Throughout this document, values are a machine-learned model's estimates of what the named functional would produce, not calculations or measurements. Some random noise has been added.

Surrogate r2SCAN puts the segregation energy per atom (most stable interface position minus a position inside the semiconductor) for silicon substituting for Ge at an interface site in the Tl/Ge(110) stack (remark: an idealized interface) at 0.4 eV.
The surrogate r2SCAN number for the segregation energy per dopant atom of a single vanadium interstitial at the interface of Ge(001) with an overlayer of HfGe2 (remark: an idealized interface) is -2.2 eV.
The segregation energy obtained with surrogate r2SCAN for a single carbon atom replacing Si at an interface site in the V/Si(110) stack (remark: an idealized interface) is -1.78 eV.
The segregation energy (dopant energy at the best interface site minus that inside the semiconductor) that surrogate r2SCAN assigns to zirconium at an interstitial site at an interface site in the Os/Si(110) stack (remark: an idealized interface) is -2.5 eV.
Note on the tungsten interstitial at the plane of contact between VGe2 and Si(111) (remark: an idealized interface): segregation energy (minimum dopant energy over interface sites minus its energy within the semiconductor) with surrogate r2SCAN is about -2.0 eV.
In surrogate r2SCAN, the solute segregation energy (energy with the dopant at its preferred interface site less that with it in the semiconductor) associated with the tellurium-on-Si substitution at the boundary between SiGe(110) and a film of PdTe2 (remark: an idealized interface) is -1.98 eV.
The surrogate r2SCAN result for the bulk-to-interface transfer energy (dopant energy at the best interface site minus that in the semiconductor) of an interstitial gold atom at the Sc3Si5 (AlB2 type with ordered vacancies)/Si(001) interface (remark: an idealized interface) is -1.7 eV.
Using surrogate r2SCAN, we find that the segregation energy (energy change on moving the dopant from inside the semiconductor to its most stable interface site) for substitutional selenium on the Si site at the interface of Si(001) with an overlayer of Ti2In5 (remark: an idealized interface) is about -2.5 eV.
Within the surrogate r2SCAN approximation, the interfacial dopant segregation energy for the a-Dy0.6Hf0.4O1.7/SiGe3(001) heterointerface hosting one cobalt atom in an interstitial position (remark: an idealized interface; a learned potential made the glass) takes the value -1.4 eV.
Surrogate r2SCAN interface segregation energy for a single zinc interstitial at the V/Si(110) interface (remark: an idealized interface): -1.8 eV.
As for sulfur on a host lattice site where Zn (hcp) meets Ge(001) (remark: an idealized interface), the minimum segregation energy (interface minus semiconductor interior, at the most favourable site) with surrogate r2SCAN comes out at -2.6 eV.
The short answer is that the surrogate r2SCAN interface segregation energy for carbon substituting for Si where a-ZrO1.71N0.19 meets SiGe3(001) (remark: an idealized interface; a learned potential made the glass) is -0.8 eV.
